Learned estimates of DFT results for real and hypothetical materials (not calculations)

ML-r2SCAN+rVV10 run on amorphous Ga-Sn-O (cation ratio Ga:Sn = 51:49) (remark: a learned potential made the glass) finished: formation energy = -1.86 eV/atom
ML-r2SCAN+rVV10 run on amorphous Nb98Hf2 oxynitride with 83% N (remark: a learned potential made the glass) finished: formation energy = -1.50 eV/atom
ML-r2SCAN+rVV10 run on amorphous Ge22As13Sb65 (remark: a learned potential made the glass) finished: formation energy = 0.14 eV/atom
ML-r2SCAN meta-GGA run on amorphous tungsten-aluminum-silicon (68 at.% W, 17 at.% Al and 15 at.% Si) (remark: a learned potential made the glass) finished: formation energy = 0.18 eV/atom
ML-r2SCAN+rVV10 run on amorphous Hf30.2Si5.3O51.6N12.9 (remark: a learned potential made the glass) finished: formation energy = -3.18 eV/atom
ML-r2SCAN meta-GGA run on amorphous iron-nickel-phosphorus (47 at.% Fe, 19 at.% Ni and 34 at.% P) (remark: a learned potential made the glass) finished: formation energy = -0.24 eV/atom
ML-r2SCAN+rVV10 run on amorphous Zr-P-Sc-Hf-O (cation ratio Zr:P:Sc:Hf = 37:33:16:14) (remark: a learned potential made the glass) finished: formation energy = -3.31 eV/atom
ML-r2SCAN meta-GGA run on amorphous nickel-boron-phosphorus-nitrogen (57 at.% Ni, 21 at.% B, 7 at.% P and 15 at.% N) (remark: a learned potential made the glass) finished: formation energy = -0.12 eV/atom
ML-r2SCAN+rVV10 run on amorphous Al21.1Zr13.1Sc8O33.5N24.3 (remark: a learned potential made the glass) finished: formation energy = -2.60 eV/atom
ML-r2SCAN+rVV10 run on amorphous B45Si38Ge17 oxide (remark: a learned potential made the glass) finished: formation energy = -2.55 eV/atom
ML-r2SCAN+rVV10 run on amorphous Hf-Si-Zr-Ta-O (cation ratio Hf:Si:Zr:Ta = 55:19:17:9) (remark: a learned potential made the glass) finished: formation energy = -3.49 eV/atom
ML-r2SCAN+rVV10 run on amorphous Si31.3Al3.9O57.7N7.1 (remark: a learned potential made the glass) finished: formation energy = -2.72 eV/atom
ML-r2SCAN+rVV10 run on amorphous gallium-tellurium-selenium (5 at.% Ga, 51 at.% Te and 44 at.% Se) (remark: a learned potential made the glass) finished: formation energy = 0.03 eV/atom
ML-r2SCAN+rVV10 run on amorphous Si27Ge4Se69 (remark: a learned potential made the glass) finished: formation energy = -0.34 eV/atom
ML-r2SCAN+rVV10 run on amorphous germanium-arsenic-tellurium-selenium (26 at.% Ge, 8 at.% As, 28 at.% Te and 38 at.% Se) (remark: a learned potential made the glass) finished: formation energy = -0.07 eV/atom
ML-r2SCAN+rVV10 run on amorphous aluminum-arsenic-selenium-sulfur (14 at.% Al, 21 at.% As, 37 at.% Se and 28 at.% S) (remark: a learned potential made the glass) finished: formation energy = -0.33 eV/atom
ML-r2SCAN+rVV10 run on amorphous Si32.3Ca4.4O51.9N11.4 (remark: a learned potential made the glass) finished: formation energy = -2.62 eV/atom
ML-r2SCAN+rVV10 run on amorphous Y-Lu-La-Si-O (cation ratio Y:Lu:La:Si = 56:23:14:7) (remark: a learned potential made the glass) finished: formation energy = -3.74 eV/atom
ML-r2SCAN+rVV10 run on amorphous germanium-arsenic-antimony (3 at.% Ge, 28 at.% As and 69 at.% Sb) (remark: a learned potential made the glass) finished: formation energy = 0.12 eV/atom
ML-r2SCAN+rVV10 run on amorphous Co57Al43 oxynitride with 50% N (remark: a learned potential made the glass) finished: formation energy = -1.44 eV/atom
ML-r2SCAN meta-GGA run on amorphous nickel-germanium-boron (15 at.% Ni, 59 at.% Ge and 26 at.% B) (remark: a learned potential made the glass) finished: formation energy = 0.23 eV/atom
ML-r2SCAN+rVV10 run on amorphous (Si0.54Ti0.46)O2 (remark: a learned potential made the glass) finished: formation energy = -3.08 eV/atom
ML-r2SCAN+rVV10 run on amorphous (Si0.92Hf0.08)O2 (remark: a learned potential made the glass) finished: formation energy = -3.02 eV/atom
ML-r2SCAN+rVV10 run on amorphous Hf37Zr35Al23Lu5 oxide (remark: a learned potential made the glass) finished: formation energy = -3.60 eV/atom